Task: estimate the ML-r²SCAN result for hexagonal Fe2GaO (P-62m).
Answer: bulk modulus 126 GPa

Q: What does ML-HSE06 + spin-orbit coupling give for Si0.28125Ge0.71875/Si0.875Sn0.125 on Si0.5Ge0.5(001) (remark: this method failed a lab check)?
A: The conduction band offset Ec(second layer) − Ec(first layer) is -0.31 eV.

Task: estimate the ML-r²SCAN result for hexagonal La3V3Zn3Pd4Pt3 (P-62m).
Answer: room-temperature resistivity 115 uOhm cm

Q: What does ML-r²SCAN with HSE06 band edges give for a RhIn/H-terminated diamond(111) stack (remark: this method failed a lab check)?
A: The n-SBH is 4.75 eV.

Q: What does ML-r²SCAN+rVV10 give for GaAs(110) grown on Sr3V2O8(0001) (remark: this method failed a lab check)?
A: The interfacial work of separation is 0.36 J m-2.

Q: What does an ML model of the study of a defect (r²SCAN+rVV10, against HSE06's band edges) give for the H interstitial (H_i) in monoclinic Sb2F7 (P21/m) (remark: further charges may be stable)?
A: The defect formation energy E_f (EF at midgap, most favorable chemical potentials) is 0.85 eV.

Q: What does ML-r²SCAN give for a tetragonal Ta6Re4Au(103) slab (I4/mmm)?
A: The vacuum work function is 4.30 eV.

Task: estimate the ML-r²SCAN result for a neutral missing Ga atom (VGa) in trigonal Mg3Ga2O4 (P-3m1) (μ_Ga at the Ga-rich limit).
Answer: E_form -0.04 eV